amorphous Te57Ge30Se13
functional: ML-r2SCAN+rVV10
remark: a learned potential made the glass
formation energy: 0.02 eV/atom

Si1−xGex (x = 0.6875)/AlxGa1−xAs (x = 0.3125) heterostructure on a (001) GaAs substrate
functional: ML-HSE06 with spin–orbit coupling
remark: this method failed a lab check
electron barrier from the first layer into the second: 0.27 eV

ML Sb2Te3 contacted by Ta (100)
functional: ML-r2SCAN+rVV10
unrelaxed work of separation: 4.83 J/m²

Ir3Zr on amorphous SiO2
functional: ML-DFT (r2SCAN)
remark: a learned potential made the glass
unrelaxed work of separation: 1.44 J/m²

rhombohedral LaTi6Te8 (space group R-3), Te–La exchange defect, charge: 0
functional: ML-r2SCAN+rVV10
energy to exchange two nearby atoms: 3.87 eV

hexagonal LaAl3Ca5 (space group P6/mmm)
functional: ML-DFT (r2SCAN)
formation energy: -0.19 eV/atom

monoclinic CuHgZn2GaTe5 (space group C2)
functional: ML-r2SCAN+rVV10
predicted band gap: 0.71 eV

KTaxNb1−xO3 (x = 0.25)/PbHfO3 heterostructure on a (001) K0.5Ag0.5TaO3 substrate
functional: an ML model of a dielectric-dependent hybrid with spin–orbit coupling
remark: this method failed a lab check
electron barrier from the first layer into the second: 0.83 eV

Fm-3m Al (100) on P6_3/mmc Re (10-10)
functional: ML-r2SCAN+rVV10
remark: this method failed a lab check
work of separation: 4.39 J/m²

ML h-BN contacted by Re (10-10)
functional: ML-r2SCAN+rVV10
unrelaxed work of separation: 0.72 J/m²

PbZrO3/NaTaO3 heterostructure on a (001) PbZr0.5Ti0.5O3 substrate
functional: an ML model of a dielectric-dependent hybrid with spin–orbit coupling
remark: this method failed a lab check
hole barrier from the first layer into the second: 0.86 eV

rhombohedral Sn6Ca7 (space group R-3m), neutral vacant Ca site, Ca-rich
functional: ML-DFT (r2SCAN)
formation energy: 1.98 eV

monoclinic Ba9Sr3Zn4S16 (space group P2_1)
functional: ML-r2SCAN+rVV10
remark: without LO-TO splitting
highest zone-center phonon frequency: 325 cm-1

triclinic C11H10Cl2O2 (space group P-1)
functional: ML-r2SCAN+rVV10
hole mass: 8.8 m_e

tetragonal RePN4 (space group I-4), neutral vacant P site, P-rich
functional: ML-DFT (r2SCAN)
formation energy: 6.72 eV

cubic Cd3MnS4 (space group P-43m)
functional: ML-r2SCAN+rVV10
predicted band gap: 1.61 eV